ML-r²SCAN+rVV10 predicts that Hg1 In4 Se8 Zn1 (F-43m, no. 216) has a constant-volume specific heat (Cv, 298 K) of 0.247 J g⁻¹ K⁻¹.
ML-r²SCAN+rVV10 gives a TaRu (101)/YAlO<sub>3</sub> (001) junction a shortest distance across the interface of 2.00 Å.
ML-r2SCAN meta-GGA predicts that Ca3 La2 O6 Pu1 (C2/m, no. 12) has a formation energy with SOC of -3.05 eV/atom.
ML-r2SCAN meta-GGA gives F1 Mo1 O3 Rb1 (P2<sub>1</sub>/m, no. 11) an electron polaron mass of 14.0 m0.